At the ML-r2SCAN level, monoclinic Zr2ScTaTePt2O3 (Cm, No. 8) shows a reflectance (450 nm) of 40.0 %.